According to ML-r2SCAN, the (11-20) surface of Co2RhAl3 (space group P-3m1, no. 164) has a surface energy of 2.23 J/m².